* monoclinic barium bromate (Ba(BrO3)2) (C2/c): ML-r2SCAN meta-GGA electron effective mass m* 2.07 m₀
* (001) monoclinic Cd11Al2Si11P24 surface (C2): ML-r2SCAN meta-GGA surface energy 0.90 J/m^2
* cubic LiBaInF6 (F-43m): ML-r2SCAN meta-GGA bulk modulus B0 56 GPa
* Sr0.5Ba0.5HfO3/SrTi0.75Sn0.25O3 interface, strained to Y0.5Bi0.5Sc0.25Lu0.75O3 (001): an ML model of a dielectric-dependent hybrid + spin-orbit coupling (remark: this method failed a lab check) ΔEv (first layer relative to the second layer) -0.57 eV